Estimated by a model fitted to DFT

film of B2 YAg(110) on orthorhombic TiGe₂(010) by estimated r2SCAN+rVV10 => work of separation W_sep 2.13 J m-2
interface between Ir(001) and TiSi-terminated Ti₅Si₃(0001) by estimated r2SCAN+rVV10 (remark: this method has passed no lab check, and failed one on pairs that react) => work of separation W_sep 5.4 J m-2
film of hexagonal Mn₅Ge₃(101̄0) on cubic MgPd(110) by estimated r2SCAN+rVV10 => work of separation W_sep 2.27 J m-2
film of cubic LaH₂(111) on hexagonal Zr₅Al₃C(0001) by estimated r2SCAN+rVV10 => work of separation W_sep 1.86 J m-2
film of tetragonal Hf₃Ge₂(110) on WC-type MoP(101̄1) by estimated r2SCAN+rVV10 => work of separation W_sep 3.65 J m-2
film of C15 YRh₂(110) on α-V₃S(110) by estimated r2SCAN+rVV10 => work of separation W_sep 3.52 J m-2
interface between Cr(110) and BaWO₄(101) by estimated r2SCAN+rVV10 (remark: this method failed a lab check: a work of adhesion's change between two substrates) => work of separation W_sep 0.7 J m-2
film of CsCl-type TlCl(100) on orthorhombic La₃TaO₇(100) by estimated r2SCAN+rVV10 => work of separation W_sep 1.14 J m-2
P63/mmc Mg(10-11) on Pm-3m Cu3Au(100) by estimated r2SCAN+rVV10 => work of separation W_sep 2.52 J m-2
film of hexagonal Pm(0001) on orthorhombic NiSi(111) by estimated r2SCAN+rVV10 => work of separation W_sep 3.47 J m-2
film of bcc Na(100) on monoclinic CuNbO₃(110) by estimated r2SCAN+rVV10 (remark: this method failed a lab check: work of separation) => work of separation W_sep 1.17 J m-2
film of cubic BaNbO₃(100) on hexagonal MoSe₂(0001) by estimated r2SCAN+rVV10 (remark: this method failed a lab check: work of separation) => work of separation W_sep 1.1 J m-2